{"compound": "Si/Si₀.₇La₀.₃O₁.₁₃N₀.₄₈ interface", "method": "ML-r2SCAN with hybrid band edges", "remark": "a learned potential made the glass; this method failed a lab check", "conduction band offset (Si₀.₇La₀.₃O₁.₁₃N₀.₄₈ minus Si) [eV]": 2.09}
{"compound": "CaMg7Si8Sb8As8", "space_group": "P21", "system": "(112) surface", "method": "ML-r2SCAN+rVV10", "surface formation energy [J/m^2]": 0.72}